Crystal & Functional & Conduction offset (film less substrate) [eV] \\
\hline
P21/m PbTi3O7(100) on F-43m SiGe(110), fit 2 & ML-r2SCAN+rVV10 with HSE06 band edges & 0.20 \\
trigonal lanthanum oxide (0001) with a rhombohedral calcium hexafluoroplatinate (01$\bar{1}$2) overlayer & ML-r2SCAN+rVV10 with HSE06 band edges & -2.59 \\
P21/m Zn3Mo2O9(10-2) on P63mc ZnO(10-10) & ML-r2SCAN+rVV10 with HSE06 band edges & 1.44 \\
orthorhombic InGaN$_{2}$(010) [wurtzite (10-10)] with a cubic indium phosphide (111)A overlayer, coincidence cell 2 & ML-r2SCAN+rVV10 with HSE06 band edges & 0.42 \\
cubic magnesium ditelluride (100) with a tetragonal K$_{2}$MgH$_{4}$(001) overlayer & ML-r2SCAN+rVV10 with HSE06 band edges & 3.37 \\
P42/nmc HfO2(100) on Fm-3m HfO2(111) & ML-r2SCAN+rVV10 with HSE06 band edges & 0.76 \\
pyrochlore calcium pyrotantalate (100) with a hexagonal molybdenum ditelluride (0001) overlayer & ML-r2SCAN+rVV10 with HSE06 band edges & -1.47 \\
tetragonal Ga$_{2}$AsP(100) [zincblende (110)] with a cubic cesium lead fluoride (100) overlayer & ML-r2SCAN+rVV10 with HSE06 band edges & 0.21 \\
K$_{2}$CCl$_{6}$(110) (Fm$\bar{3}$m) with a monoclinic SrBi$_{2}$O$_{4}$(100) overlayer & ML-r2SCAN+rVV10 with HSE06 band edges & 1.77 \\
orthorhombic barium magnesium fluoride (010) with a perovskite lanthanum lutetium oxide (100) overlayer, coincidence cell 2 & ML-r2SCAN+rVV10 with HSE06 band edges & 0.78 \\
orthorhombic InGaN$_{2}$(100) [wurtzite (11-20)] with a hexagonal potassium phosphide (0001) overlayer & ML-r2SCAN+rVV10 with HSE06 band edges & 0.03 \\
Fm-3m PbTe(110) on Pm-3m BaSnO3(110) & ML-r2SCAN+rVV10 with HSE06 band edges & 0.52 \\